Estimates for ideal, clean interfaces

{"formula": "V2C(110) grown on RbI(100)", "xc": "ML-predicted r²SCAN+rVV10", "remark": "this method failed a lab check: work of separation", "work of separation [J/m²]": 0.6}
{"formula": "Ti2O(01-11) grown on TiSi2(111) (Fddd)", "xc": "ML-predicted r²SCAN+rVV10", "work of separation [J/m²]": 2.78}
{"formula": "Pr2O2Se(01-11) grown on La2O2Te(102)", "xc": "ML-predicted r²SCAN+rVV10", "work of separation [J/m²]": 0.84}
{"formula": "Cmc21 K2S3(010) on I-42d CuBS2(101)", "xc": "ML-predicted r²SCAN+rVV10", "work of separation [J/m²]": 0.7}
{"formula": "Ti8C5(01-12) grown on RbCaF3(100)", "xc": "ML-predicted r²SCAN+rVV10", "remark": "this method failed a lab check: work of separation", "work of separation [J/m²]": 1.34}
{"formula": "Sr2SnS4(100) grown on TiO2(101) (I41/amd)", "xc": "ML-predicted r²SCAN+rVV10", "work of separation [J/m²]": 0.63}
{"formula": "K2PtCl4(001) grown on Ag2O(110)", "xc": "ML-predicted r²SCAN+rVV10", "work of separation [J/m²]": 0.85}
{"formula": "Ca3Ti2O7(110) grown on rhombohedral Ga2O3(01-12)", "xc": "ML-predicted r²SCAN+rVV10", "work of separation [J/m²]": 1.86}
{"formula": "BaSnO3(100) grown on BiInO3(110)", "xc": "ML-predicted r²SCAN+rVV10", "work of separation [J/m²]": 1.44}
{"formula": "Cmcm TiSi2(001) on P42/mnm GeO2(110)", "xc": "ML-predicted r²SCAN+rVV10", "remark": "this method failed a lab check: work of separation", "work of separation [J/m²]": 1.41}
{"formula": "I41/amd YSi2(001) on P4/nmm LaOCl(001)", "xc": "ML-predicted r²SCAN+rVV10", "remark": "this method failed a lab check: work of separation", "work of separation [J/m²]": 0.65}
{"formula": "V2GaC(0001) grown on AgGaS2(101)", "xc": "ML-predicted r²SCAN+rVV10", "remark": "this method failed a lab check: work of separation", "work of separation [J/m²]": 3}